# A fitted model's guesses for real and hypothetical materials (not simulated directly)

Formula	Symmetry	Functional	Result
Sr6ZrO8	Fm-3m	ML-DFT (r2SCAN)	estimated band-gap deformation potential dE_g/d ln V -2.42 eV
BaAg9Rh2	R-3m	ML-DFT (r2SCAN)	average imaginary part of the interband relative permittivity (800–2500 nm) 42.9